crystal	symmetry	theory	remark	result
Ca2Er3Hf6	C2/c, monoclinic	ML-r2SCAN meta-GGA	-	electrical resistivity at 300 K 142 μΩ cm
a-S18Sb21Se61	-	ML-r2SCAN+D3	a learned potential made the glass	energy of formation per atom 0.0 eV/atom
a-Ga59Te41	-	ML-r2SCAN+D3	a learned potential made the glass	energy of formation per atom -0.3 eV/atom
amorphous SiO2/HfO2 interface modified by an oxide layer of 50 at.% Ra and 50 at.% Mg on a cation basis	-	ML-r2SCAN meta-GGA	a learned potential made the glass; this method failed a lab check; the HfO2 is largely crystalline	threshold voltage shift -0.81 V
a-As45Ge11Se44	-	an ML model of a learned potential	-	volumetric mass density 4.3 g cm⁻³
GaGeH3CO3	R-3, rhombohedral	ML-r2SCANh	without LO-TO splitting	highest optical phonon frequency at Γ 3155 cm^-1
Y4BiSbSe2	Fmmm, orthorhombic	ML-r2SCAN+rVV10	-	Drude plasma frequency 3.8 eV
Nb3CuN	Cmcm, orthorhombic	ML-DFT (PBEsol)	-	electrical resistivity at 300 K 64 μΩ cm
amorphous In85Si10Ga5 oxide	-	ML-r2SCAN+rVV10	a learned potential made the glass	volumetric mass density 6.4 g cm⁻³
SrCaCdAs2	Cmc21, orthorhombic	ML-r2SCAN+rVV10	-	formation energy -1.2 eV/atom
LaRh(010) contact on rhombohedral alumina(0001)	-	ML-r2SCAN+rVV10 with HSE06 band edges	this method failed a lab check	barrier height ΦBn 3.4 eV
AcLiOSe	P4/nmm, tetragonal	ML-r2SCAN meta-GGA	-	hole eff. mass 1.0 m0